ML-DFT (r2SCAN) gives a neutral oxygen vacancy defect in GdGaO<sub>3</sub> (gadolinium orthogallate) (Pnma, #62) (O-rich) a change in net magnetic moment of 0.00 μ_B.
ML-DFT (r2SCAN) gives a neutral strontium vacancy defect in TlZnLaSr (Cmcm, #63) (Sr-rich) a change in net magnetic moment of 0.00 μ_B.